1. I4/mmm Ba4Sb2O(001) on Pnnm CaCl2(110): ML-r2SCAN+rVV10 with HSE06 band edges VBM of the film relative to the substrate 4.8 eV
2. Fm-3m NaF(100) deposited on C2/c SnNb2O6(100): ML-r2SCAN+rVV10 with HSE06 band edges VBM of the film relative to the substrate -3.5 eV